Estimates, from a fitted model

# ML-estimated E_g [electron volts]; ML-estimated zero-frequency dielectric constant; ML-estimated melting point [kelvins]; ML-estimated room-temperature thermal conductivity [W/m·K]
Rb2Sc6Si3Se4: 0.60 15.1 1700 5.1
Cu0.06Ag0.94P2: 1.4 13.2 1000 1.04
Na6Zn8O11: 3.2 9.0 1400 4.78
SrTi7Ga2Bi4O24: 3.3 112 1400 1.32
Y4S6Te3N6: 1.8 14.7 1100 2.18
Sn0.97Sb0.03O2: 3.9 12.8 2100 61
Rb2Si2O5: 6.8 5.8 1200 1.72
SrZnSeS: 2.9 11.2 1400 1.38
CsCu2TeSe6: 1.3 14.0 780 0.55
CaGeP2 (I-42d, #122): 1.8 17.5 1300 7.3
Be3P2: 1.6 11.1 2000 19.6
EuNi3Mn4O12: 1.2 18.0 1700 4.05
Mo2SCl2: 1.8 9.2 970 2.28
GaSiS: 2.0 10.0 1200 13.4
KDySe2: 3.1 10.9 1700 2.72
Ir0.45Cr0.55O2: 0.62 17.6 1700 14.1